Al-ended Nb2AlC (0001)/Co (0001) interface
functional: ML-r²SCAN+rVV10
remark: this method failed a lab check
ideal work of separation: 4.08 J/m2

Sr2Au3Ga4 (space group P-62m), (11-21) surface
functional: ML-r2SCAN
surface energy per unit area: 0.77 J/m2

high-temperature BaSiO3 (001) deposited on tetragonal Hg2GeSe4 (001), fit 2
functional: ML-r²SCAN+rVV10
remark: this method failed a lab check
ideal work of separation: 0.48 J/m2

cubic LaRu2 (111) deposited on cubic Ge (111)
functional: ML-r²SCAN+rVV10
remark: this method failed a lab check
ideal work of separation: 2.63 J/m2

LaZnGe5 (space group No. 123)
functional: ML-r2SCAN
bare plasma frequency ω_pl: 6.05 eV

KMgH3 (space group No. 166), temperature: 300
functional: ML-r2SCAN
κ_L (avg., isotopically pure, 300 K, r2SCAN-BTE): 7.6 W/(m·K)

Na4Cu2Te2S (space group No. 63), (110)-oriented surface
functional: ML-r2SCAN
ionization potential: 3.79 eV

C49-type TiSi2 (111)/CuPd (110) interface
functional: ML-r²SCAN+rVV10
remark: this method failed a lab check
ideal work of separation: 3.42 J/m2